These calculated values have been blurred a little, so none is exact

According to approximate HSE, Hf-site Sc complexed with an O vacancy in monoclinic hafnium oxide has an association energy (neutral pair from neutral constituents, energy released on pairing) of 4.45 eV.

According to approximate HSE, Zr-site Ca complexed with Zr-site Ca in monoclinic zirconia (P21/c) (remark: the host may rearrange around Ca_Zr–Ca_Zr(-2); the host may rearrange around Ca_Zr(0)) has an association energy (Ca_{Zr}⁻² + Ca_{Zr}⁰ ⇌ (Ca_{Zr}–Ca_{Zr})⁻², energy released on pairing) of 0.97 eV.

According to approximate HSE, N-site F complexed with interstitial H in wurtzite gallium nitride (P63mc) has an association energy (Fermi level in the middle of the gap, energy released on pairing) of -0.13 eV.

According to approximate HSE, O-site N complexed with Zr-site Y in monoclinic ordered Hf0.5Zr0.5O2 (Pc) (chemically ordered alloy) has an association energy (N_{O}⁻¹ + Y_{Zr}⁻¹ ⇌ (N_{O}–Y_{Zr})⁻², energy released on pairing) of -0.08 eV.